Predictions of a model fitted to DFT for known or invented materials:

* amorphous Ti0.7Sc0.3O1.85 on top of single-layer MoS2: ML-r2SCAN with hybrid band edges (remark: a learned potential made the glass; this method failed a lab check) electron injection barrier 0.9 eV
* Ir2Ta6Ti (C2/m): ML-DFT-r2SCAN incompressibility 236 GPa
* MgGeN2 (I-42d), (110) surface: ML-r2SCAN+rVV10 surface energy per unit area 2.2 J/m²
* UCeNa2Cl8 (P2/m): ML-r2SCAN+rVV10 effective mass (holes) 33 m_0